Estimates, from a fitted model

Columns: ML-estimated band-gap energy [electron volts]; ML-estimated melting point [K]; ML-estimated Debye temperature [K]; ML-estimated enthalpy of formation ΔH_f [eV/at.]
NaDyZn6O8, 3.20 1800 389 -2.10
TiTlO2, 1.78 1400 240 -2.30
Cs0.83Ce0.0172Eu1.7028Se2, 2.00 1700 173 -2.06
Co2GaO2S (Cc), 1.69 1500 372 -1.24
Na2Yb2Ag2Hg2S7, 1.80 1200 191 -1.08
Sm2CuNiO6, 0.78 1700 402 -2.38
NiSnO3, 2.75 2100 507 -1.67
Na3In3W8O30, 3.81 1300 319 -2.19
CuCSO, 2.94 680 249 -0.47
Tb(InSe2)3, 1.00 1300 203 -1.01
BaCeCuS2.85Se0.15, 1.80 1600 265 -1.96
Tl0.1EuCeS3Cu0.9, 1.75 1600 259 -1.95
Fe(IO3)2, 2.31 820 261 -0.69
BiSe0.96S0.04I, 1.33 820 127 -0.36
As0.25Be2CaP1.75 (P-3m1, #164), 1.57 1800 564 -0.84
GaAgSn3Se8, 1.42 970 180 -0.46
Ba0.94Sr0.06F2, 10.38 1500 284 -4.18
Ga0.917In0.083As0.1Sb0.9 (F-43m, #216), 0.62 930 266 -0.21
AlSe4, 1.69 710 169 -0.53
Cs0.1Rb1.9TeBr6, 2.06 970 130 -1.17
Na3TbBr6, 4.93 850 163 -1.98
SrNaBO3, 5.80 1500 429 -2.84
Nd2Ge2Ni2O9, 3.70 1900 458 -2.45
C22.8N1.2H12 (P2_1/c, #14), 1.70 620 317 0.10
Ag3MoO4F, 3.03 890 167 -1.24
Mg4STe3, 3.39 1500 218 -1.21
Cs2K2GeBiBr9, 2.22 690 122 -1.40
Zn2PClO4, 5.70 1200 369 -2.14
SrCeSn2S6, 1.19 1300 264 -1.40
Ag3PS2O2, 2.36 950 187 -0.85
K0.4Rb0.6ClO3, 7.85 550 229 -0.84
Si2Ru, 0.83 1800 600 -0.50